Estimated by a model fitted to DFT

alpha-quartz SiO2 (P3221), lithium at a silicon site paired with interstitial hydrogen by ML-estimated HSE06 → energy gain upon Li_Si(-3) + H_i(+1) → Li_Si–H_i(-2) 4.4 eV
4H-SiC, Be on the Si sublattice next to Ru substituting for Si by ML-predicted HSE06 → defect-pair binding energy for Be_Si(-1) + Ru_Si(+1) → Be_Si–Ru_Si(0) 1.8 eV
zinc-blende BAs, Y substituting for B paired with the F_i defect at nearest-neighbour distance by ML-estimated HSE06 → binding energy when E_F lies at mid-gap 0.7 eV
zinc-blende InP, Cd on In's site next to Te on P's site by surrogate HSE06 → neutral binding energy 1.83 eV
tetragonal SrTiO3, Br on O's site next to Zr on Sr's site by ML-predicted HSE06 → binding energy (attraction positive) for Br_O(+3) + Zr_Sr(+2) → Br_O–Zr_Sr(+5) 0.15 eV
bulk 2H-WS2, Be on W's site next to interstitial F by estimated HSE06 → binding energy when E_F lies at mid-gap -0.03 eV
Si-I, Se_Si-F_i pair by surrogate HSE06 → binding energy with pair and constituents neutral 1.52 eV
bixbyite In2O3, phosphorus in place of one oxygen atom beside lanthanum substituting for indium by ML-estimated HSE06 → pair binding energy at total charge +5 0.23 eV